Learned estimates of DFT results (not first-principles results).

| Compound | Space group | System | Method | Remark | Result |
|---|---|---|---|---|---|
| BiOF(001) deposited on MgSc₂S₄(110) | - | - | ML-r²SCAN+rVV10 | this method failed a lab check | interfacial work of separation 0.7 J m-2 |
| ScIr(BO3)2 | R-3 | - | ML-r²SCAN+U | - | shear modulus of elasticity 85 GPa |
| non-crystalline germanium-arsenic-selenium (4 at.% Ge, 24 at.% As and 72 at.% Se) | - | - | ML-r²SCAN with HSE06's shift | a learned potential made the glass; this method failed a lab check | estimated optical gap E_opt from Tauc extrapolation 1.6 eV |
| a-Hf₀.₇La₀.₃O₁.₅₉N₀.₁₈/GaN heterojunction | - | - | ML-r²SCAN with hybrid band edges | a learned potential made the glass; this method failed a lab check | conduction-band offset ΔE_c (insulator relative to the semiconductor) 1.7 eV |
| SrAcRh | Pmmn | - | ML-r²SCAN | - | bulk modulus K 24 GPa |
| monolayer MoS2 on Cu(100) | - | - | ML-r²SCAN+rVV10 with HSE06 band edges | this method failed a lab check | Φ_Bn 0.6 eV |
| Nb₄MoO₁₃ | Pm | - | ML-HSE | - | estimated band gap E_g 3.0 eV |
| Ni₃Ru | Pm-3m | - | ML-r²SCAN | without LO-TO splitting | maximum zone-center phonon frequency (no LO-TO splitting) 261 cm-1 |
| Ta₃Ti₂MnZn₈ | F-43m | - | ML-r²SCAN | - | estimated band gap E_g 0.0 eV |
| non-crystalline Si-P-Ti-B-O (cation ratio Si:P:Ti:B = 54:25:15:6) | - | - | ML-r²SCAN+rVV10 | a learned potential made the glass | ΔE_form -2.8 eV atom⁻¹ |
| Ag₂Ni₂Sr₃FePd₂(PO₄)₆ | C2 | - | ML-r²SCAN+U | - | bulk modulus K 97 GPa |
| HfTiGeO₆ | P2₁/c | (010) slab | ML-r²SCAN | - | surface energy σ 1.2 J m-2 |
| ZnWSe₂O₄F₂ | P4₃ | - | ML-r²SCAN+rVV10 | - | CBM effective mass 3 mₑ |
| Ti₆Mn₅Si | P2₁/c | - | ML-r²SCAN | - | electron-phonon resistivity at 300 K 71 μΩ-cm |
| Sr₂MgAsP | Cmc2₁ | - | ML-r²SCAN+rVV10 | - | ΔH_f -1.3 eV atom⁻¹ |
| ScAlV₂O₆ | P1 | - | ML-r²SCAN+U | - | ΔH_f -3.1 eV atom⁻¹ |